## monoclinic K3LiPu2Se6 (No. 12)
ML-r²SCAN+rVV10 shifted to the HSE06 gap results
photovoltaic efficiency limit of a 0.5 μm film from direct optical transitions: 27 %

## Sc2Si (Cmcm)
ML-r2SCAN meta-GGA results
λ × ρ0: 29 ×10⁻¹⁶ Ω m²

## Rb2TiAs2 (Ibam), at 300 K
ML-r²SCAN+rVV10 results
phonon frequency below which 90% of the heat is carried: 217 cm^-1

## tetragonal As3Ba3GeRh4SrZr2 (No. 115)
ML-r2SCAN meta-GGA results
CIE 1976 lightness: 70

## orthorhombic AlTaZn (No. 38)
ML-r2SCAN meta-GGA results
real part of the dielectric function at 633 nm: 4

## orthorhombic AuGa2SrZr (No. 44)
ML-r2SCAN meta-GGA results
interband part of Im ε(ω) at a photon energy of 0.75 eV: 31

## orthorhombic Cs2F7RbSi (No. 65)
ML-r²SCAN with spin–orbit coupling results
linear spin-splitting coefficient of the conduction band: 0.000 eV Å

## tetragonal AuSc3Zn2 (No. 123)
ML-r2SCAN meta-GGA results
unscreened free-carrier plasma energy ħω_p: 4.3 eV

## monoclinic AlNbO4 (No. 12)
ML-r²SCAN shifted to the HSE06 gap results
photovoltaic efficiency limit of a 0.5 μm film from direct optical transitions: 0 %

## tetragonal Li2PtU2 (No. 127)
ML-r2SCAN meta-GGA results
magnetic moment per atom: 0.00 Bohr magnetons per atom

## CsRbLa9Te6S6 (P4mm)
ML-r2SCAN meta-GGA results
Young's modulus: 56 GPa

## monoclinic Al4Ca5 (No. 12)
ML-r2SCAN meta-GGA results
interband part of Im ε(ω) at a photon energy of 3 eV: 6.3

## orthorhombic Ag13Au4In2Ru2Zn6 (No. 38)
ML-r2SCAN meta-GGA results
λ × ρ0: 17 ×10⁻¹⁶ Ω m²

## CrBiSb (Fmmm)
ML-r2SCAN meta-GGA results
mean imaginary part of the interband dielectric function from 800 to 2500 nm: 46

## orthorhombic La2SiZn3 (No. 25)
ML-r2SCAN meta-GGA results
interband part of Im ε(ω) at a photon energy of 1.25 eV: 23

## rhombohedral CdCl2 (No. 166), at a temperature of 300 K
ML-r²SCAN+rVV10 results
anharmonic phonon linewidth as a percentage of phonon frequency (weighted by heat capacity): 4.3